# Neural-network predictions for real and hypothetical materials (not calculations)

[ML-r²SCAN, with HSE06's ε∞] KTaSb2O6 in P-3m1: static dielectric constant ε_0 = 13
[ML-HSEsol] triclinic Ti11O14 in P-1: static dielectric constant ε_0 = 23
[ML-r²SCAN+rVV10] Cs2PaSe3 in Cmcm: static dielectric constant ε_0 = 10
[ML-r²SCAN+U and HSE06] NaCeMnWO6 in R3m: static dielectric constant ε_0 = 31
[ML-r²SCAN+U and HSE06] Ba2Mn2CrO9 in P-1: static dielectric constant ε_0 = 13
[ML-r²SCAN and HSE06] monoclinic zinc pyroarsenate in C2/c: static dielectric constant ε_0 = 9
[ML-r²SCAN and HSE06] orthorhombic Li3AlB3H15 in Pnma: static dielectric constant ε_0 = 6.5
[ML-DFT (r2SCAN)] rhombohedral Bi3RhO6 in R-3: static dielectric constant ε_0 = 31
[ML-DFT (r2SCAN)] rhombohedral Al3O3(PO4) in R3m: static dielectric constant ε_0 = 7
[ML-hybrid DFT (HSE06)] trigonal Mg4Ta2O9 in P-3c1: static dielectric constant ε_0 = 12
[ML-DFT (r2SCAN)] trigonal K8Ba3CaTi4O16 in P-3m1: static dielectric constant ε_0 = 11
[ML-DFT (r2SCAN)] orthorhombic trisodium phosphate in Pmn21: static dielectric constant ε_0 = 4.8